Estimated by a model fitted to DFT

the tantalum disilicide (0001)/Zr5Si3 (0001) interface was studied in ML-r2SCAN+rVV10, where its work of separation (WoS) equals 3.8 J m-2. Within ML-r2SCAN+rVV10, Cmcm CrB(010) on I4/mmm Ba2ZnN2(001) (remark: this method failed a lab check: work of separation) is found to have a work of separation (WoS) of 2.4 J m-2. Within ML-r2SCAN+rVV10, Fm-3m Ir(111) on R-3c PrAlO3(0001) (remark: this method failed a lab check: work of separation) is found to have a work of separation (WoS) of 1.3 J m-2. the titanium nitride (100)/cubic zirconia (110) interface was studied in ML-r2SCAN+rVV10 (remark: this method failed a lab check: work of separation), where its work of separation (WoS) equals 1.6 J m-2.